Approximate values from a learned model for materials that may not exist (not calculations).

RbTeSe3 (space group P21/c) | ML-r2SCAN meta-GGA | electronic permittivity by r2SCAN 8.7